Surrogate-model predictions

compound & method & remark & interfacial work of separation [J/m^2] \\
\hline
hexagonal WC (10-11) on hexagonal Si3N4 (10-10) & estimated r2SCAN+rVV10 & this method failed a lab check: work of separation & 4 \\
α-Ti3AlC2 (0001) on tetragonal NbAs (103) & estimated r2SCAN+rVV10 & - & 3.7 \\
face-centered cubic Pd (110) on orthorhombic NiGe (101) & estimated r2SCAN+rVV10 & - & 3.9 \\
tetragonal CuAlS2 (110) on cubic Cs2TeCl6 (110) & estimated r2SCAN+rVV10 & - & 0.4 \\
fcc Cu (111) on trigonal HfS2 (0001) & estimated r2SCAN+rVV10 & this method failed a lab check: work of separation & 0.7 \\
hexagonal BeO (10-10) on B1 NaH (100) & estimated r2SCAN+rVV10 & - & 0.4 \\
I41/amd HfSiO4(100) on R-3m TlErS2(0001) & estimated r2SCAN+rVV10 & - & 0.2 \\
rhombohedral RbNdO2 (0001) on thortveitite-type In2Si2O7 (010) & estimated r2SCAN+rVV10 & - & 0.9 \\
Pm-3m TbMg(110) on Fm-3m CeO2(110) & estimated r2SCAN+rVV10 & this method failed a lab check: work of separation & 2.7 \\
orthorhombic NiFe2O4 (100) [spinel (110)] on half-Heusler LiAlSi (110) & estimated r2SCAN+rVV10 & - & 2.4 \\
hexagonal Pm (0001) on orthorhombic SrGa2Te4 (010) & estimated r2SCAN+rVV10 & this method failed a lab check: work of separation & 1.5 \\
cubic TiC (100) on orthorhombic MoO3 (100) & estimated r2SCAN+rVV10 & this method failed a lab check: work of separation & 0.7 \\
cubic ZrRh3 (100) on orthorhombic PdS2 (001) & estimated r2SCAN+rVV10 & this method failed a lab check: work of separation & 2.4 \\
NiSi2 (111)/Co (0001) interface & estimated r2SCAN+rVV10 & this method has passed no lab check, and failed one on pairs that react & 3.5 \\
orthorhombic Zr3AlN (001) on cubic LaH2 (111) & estimated r2SCAN+rVV10 & - & 1.7 \\
H-phase Ti2AlN (10-10) on tetragonal GeO2 (100) & estimated r2SCAN+rVV10 & this method failed a lab check: work of separation & 2.3 \\
hexagonal Yb3Si5 (10-11) on D03 LaMg3 (110) & estimated r2SCAN+rVV10 & - & 1.8 \\
cubic BaO (100) on orthorhombic SiSe2 (110) & estimated r2SCAN+rVV10 & - & 0.3 \\
bct In (001) on cubic BAs (100) & estimated r2SCAN+rVV10 & this method failed a lab check: work of separation & 1.9 \\
LiYF4 (112)/Cr (110) interface & estimated r2SCAN+rVV10 & this method failed a lab check: a work of adhesion's change between two substrates & 0.8 \\
tetragonal CuAl2 (101) on cubic LaSn3 (100) & estimated r2SCAN+rVV10 & - & 1.7 \\
Fm-3m Pt(111) on P4/mbm Nb3Si2(100) & estimated r2SCAN+rVV10 & - & 5 \\
rhombohedral CuAlO2 (01-12) on orthorhombic Ag2SeO4 (011) & estimated r2SCAN+rVV10 & - & 1.1 \\
orthorhombic YSi (001) on orthorhombic RbO (011) & estimated r2SCAN+rVV10 & this method failed a lab check: work of separation & 0.7 \\